Estimates for ideal, clean interfaces

Fd-3m TiW(110) [bcc (110)] on F-43m BP(110); surrogate r2SCAN+rVV10 (remark: this method failed a lab check: work of separation); separation work: 4.5 J m⁻²
Th$_3$P$_4$(110) [I$\bar{4}$3d]/Cu$_2$CdSiTe$_4$(110) [I$\bar{4}$2m]; surrogate r2SCAN+rVV10; separation work: 1.5 J m⁻²
MgGeAs$_2$(110) [I$\bar{4}$2d]/CuInSe$_2$(110) [I$\bar{4}$2d]; surrogate r2SCAN+rVV10; separation work: 1.3 J m⁻²
WC(10$\bar{1}$0) [P$\bar{6}$m2]/Ti$_2$O(01$\bar{1}$1) [P$\bar{3}$m1]; surrogate r2SCAN+rVV10; separation work: 5.2 J m⁻²
Mg(10$\bar{1}$1) [P6$_3$/mmc]/Al(111) [Fm$\bar{3}$m]; surrogate r2SCAN+rVV10; separation work: 1.5 J m⁻²
NdSb(100) [Fm$\bar{3}$m]/BaZrO$_3$(100) [Pm$\bar{3}$m]; surrogate r2SCAN+rVV10 (remark: this method failed a lab check: work of separation); separation work: 0.9 J m⁻²
Na(110)/ZnO(10$\bar{1}$0) (wurtzite type); surrogate r2SCAN+rVV10 (remark: this method failed a lab check: a work of adhesion's change between two substrates); ideal work of separation (W$_{sep}$): 0.9 J m⁻²
Tm$_2$O$_3$(110) [Ia$\bar{3}$]/Cs$_2$P$_3$(100) [Fmmm]; surrogate r2SCAN+rVV10; separation work: 0.7 J m⁻²
Ca(111)/AlN(10$\bar{1}$0) (wurtzite type); surrogate r2SCAN+rVV10 (remark: this method failed its lab check); ideal work of separation (W$_{sep}$): 1.8 J m⁻²
CuSe$_2$(010) [Pnnm]/WN(10$\bar{1}$2) [P$\bar{6}$m2]; surrogate r2SCAN+rVV10; separation work: 3.4 J m⁻²
TiAl(101) on BaF2(110) (fluorite structure); surrogate r2SCAN+rVV10 (remark: this method failed a lab check: a work of adhesion's change between two substrates); ideal work of separation (W$_{sep}$): 0.6 J m⁻²
Fm-3m Co2MnGa(110) on P63/mmc Mo2GaC(0001); surrogate r2SCAN+rVV10; separation work: 5 J m⁻²
Ti$_2$AlC(0001) [P6$_3$/mmc]/Au$_2$O$_3$(010) [Fdd2]; surrogate r2SCAN+rVV10 (remark: this method failed a lab check: work of separation); separation work: 8.6 J m⁻²
Pm-3m LaZn(100) on P-3m1 BaMg2P2(0001); surrogate r2SCAN+rVV10 (remark: this method failed a lab check: work of separation); separation work: 1.4 J m⁻²
Ni$_2$In$_3$(01$\bar{1}$1) [P$\bar{3}$m1]/Pd$_2$Si(0001) [P$\bar{6}$2m]; surrogate r2SCAN+rVV10; separation work: 2.4 J m⁻²
Fe(110) [Im$\bar{3}$m]/Lu$_2$O$_3$(110) [Ia$\bar{3}$]; surrogate r2SCAN+rVV10 (remark: this method failed a lab check: work of separation); separation work: 1.3 J m⁻²
LuMg(100) [Pm$\bar{3}$m]/ZrSiS(001) [P4/nmm]; surrogate r2SCAN+rVV10; separation work: 2.4 J m⁻²
Ni(111) on MgB-ended MgB2(10−14) (aluminium diboride structure); surrogate r2SCAN+rVV10 (remark: this method has passed no lab check, and failed one on pairs that react); ideal work of separation (W$_{sep}$): 3.3 J m⁻²
Pm-3m RbAu(110) on I-42d AgGaSe2(110); surrogate r2SCAN+rVV10; separation work: 0.8 J m⁻²
NaHF$_2$(01$\bar{1}$2) [R$\bar{3}$m]/Ca$_3$VN$_3$(010) [Cmcm]; surrogate r2SCAN+rVV10; separation work: 0.7 J m⁻²
PtSe$_2$(0001) [P$\bar{3}$m1]/V$_2$AlC(0001) [P6$_3$/mmc]; surrogate r2SCAN+rVV10; separation work: 2.6 J m⁻²
BaBiO$_3$(010) [C2/m]/LaCuOSe(100) [P4/nmm]; surrogate r2SCAN+rVV10; separation work: 1.4 J m⁻²
Rh(100) [Fm$\bar{3}$m]/HfGeO$_4$(001) [I4$_1$/a]; surrogate r2SCAN+rVV10 (remark: this method failed a lab check: work of separation); separation work: 1.5 J m⁻²
LiGa(110) [Fd$\bar{3}$m]/LuIr$_2$(110) [Fd$\bar{3}$m]; surrogate r2SCAN+rVV10; separation work: 3.2 J m⁻²